* Al<sub>3</sub>Sc (111) in contact with ZrO<sub>2</sub> (101) (tetragonal zirconia type): ML-r2SCAN+rVV10 (remark: this method failed a lab check) work of interfacial separation per unit area 1.2 J m-2
* TiN (001) in contact with scheelite-type HfGeO<sub>4</sub> (112): ML-r2SCAN+rVV10 (remark: this method failed a lab check) work of interfacial separation per unit area 1.9 J m-2
* Fe (110) in contact with C40-type NbSi<sub>2</sub> (11−21): ML-r2SCAN+rVV10 (remark: this method failed a lab check) work of interfacial separation per unit area 4.1 J m-2
* Re (0001) in contact with BaO-ended cubic perovskite-type BaSnO<sub>3</sub> (001): ML-r2SCAN+rVV10 (remark: this method failed a lab check) work of interfacial separation per unit area 0.8 J m-2
* Ni (001) in contact with aluminium diboride-type MgB<sub>2</sub> (10−11): ML-r2SCAN+rVV10 (remark: this method failed a lab check) work of interfacial separation per unit area 3.8 J m-2
* Mo (110) in contact with rutile-type SnO<sub>2</sub> (110): ML-r2SCAN+rVV10 (remark: this method failed a lab check) work of interfacial separation per unit area 2.6 J m-2
* Al (111) in contact with V-ended A15-type V<sub>3</sub>Si (001): ML-r2SCAN+rVV10 (remark: this method failed a lab check) work of interfacial separation per unit area 3.3 J m-2
* Ir(111) on B-ended MgB2(0001) (aluminium diboride structure): ML-r2SCAN+rVV10 (remark: this method failed a lab check) work of interfacial separation per unit area 5.0 J m-2
* W (110) in contact with B-ended aluminium diboride-type ScB<sub>2</sub> (11−21): ML-r2SCAN+rVV10 (remark: this method failed a lab check) work of interfacial separation per unit area 5.4 J m-2
* CoAl (110) in contact with cubic perovskite-type SrVO<sub>3</sub> (110): ML-r2SCAN+rVV10 (remark: this method failed a lab check) work of interfacial separation per unit area 1.5 J m-2
* Zn (0001) in contact with Ti-ended 211 MAX-type Ti<sub>2</sub>AlN (0001): ML-r2SCAN+rVV10 (remark: this method failed a lab check) work of interfacial separation per unit area 3.5 J m-2
* Ir (001) in contact with rock salt-type HfC (001): ML-r2SCAN+rVV10 (remark: this method failed a lab check) work of interfacial separation per unit area 3.9 J m-2